{"compound": "amorphous Al0.78Ca0.22O1.39", "method": "ML-r²SCAN with HSE06's shift", "remark": "a learned potential made the glass; this method failed a lab check", "estimated E_Tauc [eV]": 5.53}
{"compound": "amorphous Hf0.38La0.27Si0.24Al0.11O1.81", "method": "ML-r²SCAN with HSE06's shift", "remark": "a learned potential made the glass; this method failed a lab check", "estimated E_Tauc [eV]": 5.89}